Estimated by a model fitted to DFT

Within ML-r²SCAN+rVV10, pentaniobium trisilicide (110) (I4/mcm) on top of zinc telluride (110) (F-43m) (remark: this method failed a lab check: work of separation) is found to have a work of separation of 2.1 J/m².
P4132 Ta3Al2C(100) on I4/mmm CaO2(001) was studied in ML-r²SCAN+rVV10 (remark: this method failed a lab check: work of separation), where its work of separation equals 6.9 J/m².